AsGeP3O11 [R-3c] by ML-r²SCAN and HSE06 => static k value 8
GaZr3N5 [P4/ncc] by ML-r²SCANh => static k value 35